| formula | space group | theory | total (electronic + ionic) dielectric constant |
|---|---|---|---|
| ZnLa2O4 | Fd-3m, no. 227 | ML-r²SCAN+U, with HSE06's ε∞ | 22.9 |
| hafnium germanate | I41/amd, no. 141 | ML-DFT-HSE06 | 13.2 |
| GaCuPO4 | P-1, no. 2 | ML-r²SCAN and HSE06 | 8.3 |
| Cs2Na2Zn2Se3S | C2/c | ML-r²SCAN and r²SCAN+rVV10 | 8.9 |
| LiErTi2O6 | Pmc21 | ML-r²SCAN+rVV10 | 34.6 |
| BaPdSc2O6 | C2/m, no. 12 | ML-DFT-r2SCAN | 14.4 |
| perovskite LaZrO2N | - | ML-DFT-r2SCAN | 80 |
| Al9ZnCd2As3Se12 | P1, no. 1 | ML-r²SCAN+rVV10 | 8.7 |
| BeCl2·4H2O | P21/c | ML-DFT-HSE06 | 5.00 |
| GaTaO4 | Cmmm | ML-r²SCANh | 43.1 |
| CsRhS | Pnma, no. 62 | ML-DFT-r2SCAN | 10.8 |
| LiCoTiHfO6 | P1, no. 1 | ML-DFT-r2SCAN | 20.7 |
| AuInO2 | R-3m, no. 166 | ML-DFT-r2SCAN | 9.4 |
| LaSiTaO6 | P-31c | ML-DFT-r2SCAN | 21.6 |
| BaCuTe2O7 | Ama2, no. 40 | ML-r²SCAN and HSE06 | 12.8 |
| BrOF3 | P212121 | ML-r²SCAN and r²SCAN+rVV10 | 6.22 |